Calculated results with some random noise added

Task: estimate the approximate r2SCAN result for Ar in interstitial configuration carrying total charge 0 in zinc-blende ZnS (remark: The lowest form's or the saddle's largest moves, in the smaller cell and then in HSE06, add up to over 0.8 Å, so HSE06's value is less sure).
Answer: rate-limiting migration barrier (in all three dimensions) 0.11 eV